Machine-learning estimates, not calculations

- film of Al(111) on C(110) (diamond type): surrogate r2SCAN+rVV10 (remark: this method failed its lab check) work of separation 3.5 J/m²